Learned estimates of DFT results for known or invented materials (not calculations).

Compound & Space group & Method & G [GPa] \\
\hline
triclinic Cs₇Ag₇O₁₂(O₂)₂ & P1̄, No. 2 & ML-r²SCAN+U & 8.0 \\
orthorhombic Be₃Sn₂Au₄ & Ama2, No. 40 & ML-DFT-r2SCAN & 29.7 \\
rhombohedral NaSc₃Se₄ & R3̄m, No. 166 & ML-r²SCAN+rVV10 & 38.1 \\
CrSSiO5 & C2/c & ML-DFT-r2SCAN & 61 \\
monoclinic FeRuGa₂ & C2/m, No. 12 & ML-DFT-r2SCAN & 72 \\
triclinic B₂₄H₃₂CuP₈O₄S₂ & P1̄, No. 2 & ML-r²SCAN+rVV10 & 5.7 \\
cubic Mn₁₅Ge₁₆Sn & Fm3̄m, No. 225 & ML-DFT-r2SCAN & 43.9 \\
Cs8TaB4As8F3 & P-4m2 & ML-r²SCAN+rVV10 & 8.4 \\
tetragonal NdNiSi & P4/nmm, No. 129 & ML-r²SCAN+rVV10 & 38.4 \\
trigonal Cu₃Ga₃Al & P3̄m1, No. 164 & ML-DFT-r2SCAN & 42.7 \\
tetragonal CuMgZnF₆ & P4₂nm, No. 102 & ML-DFT-r2SCAN & 37.8 \\
monoclinic SrCo₃P₂ & C2/m, No. 12 & ML-DFT-r2SCAN & 68 \\